formula, space group, case, functional, remark, electron affinity (EA) [eV]
orthorhombic CaZn₃Te₄, Pmn2₁, "(110)-oriented surface, from the bulk band edges", ML-r2SCAN+rVV10, -, 3.30
monoclinic LiSr₃IrO₆, C2/c, "(100)-oriented surface, from the bulk band edges", ML-HSE, -, 1.65
orthorhombic K₂NaGaP₂, Ibam, "(123)-oriented surface, from the bulk band edges", ML-r2SCAN+rVV10, -, 1.73
Sr3Gd2O6, I4/mmm, "(101) surface, from the bulk band edges", ML-HSE, -, 0.66
orthorhombic K₄Y₃HoTe₈O₃₂, Cmcm, "(010)-oriented surface, from the bulk band edges", ML-r²SCAN, 4f levels left out, 3.75
cubic Fr₂KCrH₆, Fm3̄m, "(311)-oriented surface, from the bulk band edges", ML-r²SCAN, -, 0.60
monoclinic GdTlO₄, P2₁/c, "(001)-oriented surface, from the bulk band edges", ML-HSE, -, 4.84
MgGa2SiAs4, I-42m, "(101) surface, from the bulk band edges", ML-HSE, -, 3.66